Estimated by a model fitted to DFT

According to ML-r2SCAN+rVV10, thallium(0001) deposited on chromium dioxide (110) has a work of separation (WoS) of 1.1 J/m^2.

According to ML-r2SCAN+rVV10, lithium(110) deposited on Sm$_2$O$_2$Te(103) (remark: this method failed a lab check: work of separation) has a work of separation (WoS) of 1.16 J/m^2.

According to ML-r2SCAN+rVV10, tantalum monoboride (010) deposited on platinum manganese (001) has a work of separation (WoS) of 4.82 J/m^2.

At the ML-r2SCAN+rVV10 level, VTc(110) deposited on iron palladium (101) shows a work of separation (WoS) of 4.12 J/m^2.

At the ML-r2SCAN+rVV10 level, Nb$_2$Se$_3$(10-1) deposited on Co$_2$MnGe(110) shows a work of separation (WoS) of 1.39 J/m^2.

According to ML-r2SCAN+rVV10, yttrium dodecaboride (111) deposited on rhombohedral indium monoselenide (0001) (remark: this method failed a lab check: work of separation) has a work of separation (WoS) of 0.3 J/m^2.

According to ML-r2SCAN+rVV10, YPo(100) deposited on Nb$_4$N$_5$(100) has a work of separation (WoS) of 2.28 J/m^2.

According to ML-r2SCAN+rVV10, molybdenum(110) deposited on scandium monotelluride (10-10) has a work of separation (WoS) of 1.51 J/m^2.

According to ML-r2SCAN+rVV10, VFeSb(100) deposited on sodium bromide (100) has a work of separation (WoS) of 0.77 J/m^2.

At the ML-r2SCAN+rVV10 level, LaRh$_2$(100) deposited on niobium-tin(100) shows a work of separation (WoS) of 4.35 J/m^2.

At the ML-r2SCAN+rVV10 level, PtIn$_2$(111) deposited on nickel disilicide (110) shows a work of separation (WoS) of 1.43 J/m^2.

According to ML-r2SCAN+rVV10, Cu(001) on V2C(110) (ζ-Fe2N structure) (remark: this method has passed no lab check, and failed one on pairs that react) has an interfacial cleavage energy of 3.52 J/m^2.